# Predictions of a model fitted to DFT

Within ML-DFT (r2SCAN), the niobium rhenium carbide Nb<sub>12</sub>Re<sub>6</sub>C<sub>5</sub> (space group P4<sub>1</sub>32, no. 213) is found to have a modulus of rigidity (G) of 105 GPa.
Within ML-hybrid DFT (HSE06), the (1 0 2) face of calcium niobium oxide CaNbO<sub>4</sub> (space group P2<sub>1</sub>/c, no. 14) (from the bulk band edges) is found to have an ionization potential of 7.27 eV.
the calcium silver silicide Ca<sub>3</sub>Ag<sub>4</sub>Si<sub>3</sub> (space group P2<sub>1</sub>/c, no. 14) was studied in ML-DFT (r2SCAN), where its intraband plasma frequency equals 2.86 eV.
Within ML-DFT (r2SCAN), the (0 1 0) face of indium vanadium oxide InVO<sub>3</sub> (space group P2/c, no. 13) is found to have an energy of nitrogen adsorption with the regularized-restored SCAN (r²SCAN) functional of 0.96 eV.
Within ML-DFT (r2SCAN), B and Os on each other's sites in OsB (space group P-6m2) (charge: 0) is found to have a total energy change on exchanging the positions of two nearby atoms of 9.18 eV.
Within ML-r2SCAN+D3, a-Si<sub>0.73</sub>As<sub>0.16</sub>Te<sub>0.11</sub> (remark: a learned potential made the glass) is found to have an energy of formation per atom of -0.20 eV atom⁻¹.
Within ML-DFT (r2SCAN), amorphous Al66N28H6 at 2.595 g/cm³ (remark: a learned potential made the glass) is found to have a DC dielectric constant of 13.1.
Within ML-r2SCAN with HSE06's shift, a-Al<sub>0.68</sub>B<sub>0.23</sub>Ta<sub>0.09</sub>O<sub>1.59</sub> (remark: a learned potential made the glass; this method failed a lab check) is found to have a predicted Tauc band gap of 5.35 eV.
amorphous silicon barium oxynitride (Ba/(Si+Ba) = 0.17, N/(N+O) = 0.56) was studied in ML-r2SCAN with HSE06's shift (remark: a learned potential made the glass; this method failed a lab check), where its predicted Tauc band gap equals 4.70 eV.
the BaGe<sub>0.5</sub>Ti<sub>0.5</sub>O<sub>3</sub>/CaGeO<sub>3</sub> heterojunction, pseudomorphic on YGaO<sub>3</sub>(001) was studied in an ML model of a dielectric-dependent hybrid + spin-orbit coupling (remark: this method failed a lab check), where its barrier height for electrons going from BaTi<sub>0.5</sub>Ge<sub>0.5</sub>O<sub>3</sub> to CaGeO<sub>3</sub> equals -0.71 eV.
Within ML-r2SCAN+rVV10, intermetallic BaAg<sub>2</sub>Bi<sub>2</sub> (space group I4/mmm, no. 139) is found to have a modulus of rigidity (G) of 14.0 GPa.
Within ML-r2SCAN+rVV10, Im-3m Na(110) on P-4m2 CdZnTe2(100) [zincblende (110)], fit 3 (remark: this method failed a lab check) is found to have an ideal work of separation (W<sub>sep</sub>) of 0.80 J m-2.
ScUO<sub>4</sub>(OH)<sub>2</sub> (space group P-1, no. 2) was studied in ML-DFT (r2SCAN), where its hole effective mass equals 2.62 m_0.
Cu on the Cd site (CuCd) in magnesium mercury cadmium sulfide MgHgCd<sub>2</sub>S<sub>4</sub> (space group I-42m, no. 121) was studied in ML-hybrid DFT (HSE06) (remark: further charges may be stable), where its (+/0) defect level above the top of the valence band equals 0.05 eV.
Within ML-r2SCAN+rVV10, TiAl(101) on top of PtCoO<sub>2</sub>(11−20) (remark: this method failed a lab check) is found to have a separation work of 4.18 J m-2.
Within ML-r2SCAN+rVV10, a-C-H (41 at.% H, balance C, ρ = 1.638 g/cm³) (remark: a learned potential made the glass) is found to have an elastic modulus (E) of 81 GPa.
C on the P site (CP) in Al<sub>5</sub>Ga<sub>5</sub>P<sub>8</sub>N<sub>2</sub> (space group Cmc2<sub>1</sub>, no. 36) was studied in an ML model of the study of a defect (r2SCAN+rVV10, against HSE06's band edges) (remark: further charges may be stable), where its mid-gap defect formation energy in the most favourable chemical-potential limit equals 1.09 eV.
Tl(0001) on top of S-terminated Ti<sub>2</sub>SC(0001) was studied in ML-r2SCAN+rVV10 (remark: this method failed a lab check), where its separation work equals 1.13 J m-2.
the calcium silver magnesium silicide CaAg<sub>4</sub>Mg<sub>8</sub>Si (space group P4mm, no. 99) was studied in ML-DFT (r2SCAN), where its modulus of rigidity (G) equals 24.0 GPa.
Within ML-DFT (r2SCAN), the (10-11) face of Mn<sub>9</sub>C<sub>2</sub>O<sub>4</sub> (space group P-3c1, no. 165) is found to have a vacuum work function of 3.57 eV.
Mg<sub>2</sub>TaCoTe<sub>3</sub>Se<sub>3</sub> (space group Fm-3m, no. 225) was studied in ML-hybrid DFT (HSE06), where its ε<sub>∞</sub> equals 12.3.
Ca<sub>2</sub>MnFe<sub>24</sub>Ni<sub>3</sub>As<sub>14</sub> (space group P-4m2, no. 115) was studied in ML-hybrid DFT (HSE06), where its predicted VBM–CBM gap equals 0.00 eV.
Cd(0001) on top of BaSO<sub>4</sub>(100) was studied in ML-r2SCAN+rVV10 with HSE06 band edges, where its Φ<sub>Bn</sub> equals 2.94 eV.
Within ML-HSE06 + spin-orbit coupling, In0.625Al0.1875Ga0.1875As/In0.1875Ga0.8125As0.9375Sb0.0625 on AlSb(001) (remark: this method failed a lab check) is found to have a barrier height for electrons going from In<sub>0.625</sub>Al<sub>0.1875</sub>Ga<sub>0.1875</sub>As to In<sub>0.1875</sub>Ga<sub>0.8125</sub>As<sub>0.9375</sub>Sb<sub>0.0625</sub> of -0.14 eV.
the niobium silicide NbSi<sub>31</sub> (space group Cm, no. 8) was studied in ML-DFT (r2SCAN), where its static dielectric constant κ equals 12.7.
P63mc GaN(10-10) on Fm-3m Ar(100) was studied in ML-r2SCAN+rVV10 (remark: this method failed a lab check), where its ideal work of separation (W<sub>sep</sub>) equals 0.17 J m-2.
Within ML-DFT (r2SCAN), the (01-12) face of cobalt gallium fluoride CoGaF<sub>6</sub> (space group R-3, no. 148) (from the bulk band edges) is found to have an ionization potential of 10.55 eV.
Within ML-hybrid DFT (HSE06), ThCl<sub>6</sub>F<sub>2</sub> (space group P-1, no. 2) is found to have a predicted VBM–CBM gap of 3.61 eV.
Within ML-hybrid DFT (HSE06), SbH3C2O4F6 (space group Cc) is found to have a predicted VBM–CBM gap of 5.56 eV.
Within ML-r2SCAN+rVV10, C(0001) (P6<sub>3</sub>/mmc)/DyNiSb(110) (F-43m) (remark: this method failed a lab check) is found to have an ideal work of separation (W<sub>sep</sub>) of 0.51 J m-2.
Ti13Sr3 (space group Amm2) was studied in ML-DFT (r2SCAN), where its intraband plasma frequency equals 1.51 eV.
a-Si<sub>0.54</sub>Mg<sub>0.38</sub>Ti<sub>0.08</sub>O<sub>1.62</sub> was studied in ML-r2SCAN with HSE06's shift (remark: a learned potential made the glass; this method failed a lab check), where its predicted Tauc band gap equals 4.50 eV.